Surrogate-model predictions

- film of cubic YZn(100) on rhombohedral tellurium trioxide (01-12): surrogate r2SCAN+rVV10 (remark: this method failed a lab check: work of separation) ideal work of separation 9.28 J m⁻²